# A fitted model's guesses for real and hypothetical materials (not first-principles results)

crystal, symmetry, system, method, result
NH2TeF5, P2_1, "fluorine vacancy migration, ion charge: -1, path: the easiest", ML-HSE06 on a learned potential's paths, migration barrier E_m 0.26 eV
Ba2Fe6BiTe (barium iron bismuth telluride), C2/m, -, ML-r2SCAN+rVV10, Drude plasma energy ħΩ_p 1.84 eV